Properties predicted by machine learning for known or invented materials

ML-r2SCAN+rVV10 run on Hf(0001)/Bi2O2Se(103) interface (remark: this method failed a lab check) finished: work per unit area to separate the interface into two free surfaces = 3.5 J/m^2
ML-r2SCAN+rVV10 run on Ca2Ta2O7(110)/Cu2ZnSnSe4(100) interface (remark: this method failed a lab check) finished: work per unit area to separate the interface into two free surfaces = 0.6 J/m^2